Surrogate-model predictions

monoclinic hafnium oxide in P2_1/c, complex of a substitutional molybdenum impurity at the hafnium site and fluorine in an interstitial position
functional: surrogate HSE06
remark: shallow levels aren't counted
(+/0) CTL above the VBM: 2.79 eV